Estimates, from a fitted model

compound | ML-estimated incompressibility [GPa]
K6CaO4: 39.1
Ce6EuTa2B3O20: 138
KCaF3: 50
Co0.6Cu0.4Fe2Se4: 73
HfFe2POs2: 257
PbBiO2Br0.8F0.2: 50
Ti3AlBN: 178
BaKF3: 40.1